Surrogate-model predictions

orthorhombic Zn2SnO4(001) [spinel (100)]/cubic YN(100) stack by estimated r2SCAN+rVV10 → interface separation energy 1.57 J/m2
IrSi(011)–Pb(111) interface by estimated r2SCAN+rVV10 (remark: this method has passed no lab check, and failed one on pairs that react) → work of interfacial separation per unit area 1.53 J/m2
Ti(0001) on CaMoO4(112) (scheelite structure) by estimated r2SCAN+rVV10 (remark: this method failed a lab check: a work of adhesion's change between two substrates) → work of interfacial separation per unit area 3.21 J/m2
hexagonal SrPd5(10-10)/scheelite-type SrZnF4(001) stack by estimated r2SCAN+rVV10 (remark: this method failed a lab check: work of separation) → interface separation energy 0.8 J/m2
cubic Laves phase ZrW2(110)/cubic PrN(100) stack by estimated r2SCAN+rVV10 (remark: this method failed a lab check: work of separation) → interface separation energy 2.9 J/m2
body-centered cubic Mo(110)/orthorhombic PbBr2(100) stack by estimated r2SCAN+rVV10 (remark: this method failed a lab check: work of separation) → interface separation energy 1.34 J/m2
rhombohedral Bi3Se4(0001)/rhombohedral Ga2O3(0001) stack by estimated r2SCAN+rVV10 (remark: this method failed a lab check: work of separation) → interface separation energy 0.37 J/m2
Fm-3m PtIn2(110) on Pm-3m NiAl(110) by estimated r2SCAN+rVV10 → interface separation energy 2.28 J/m2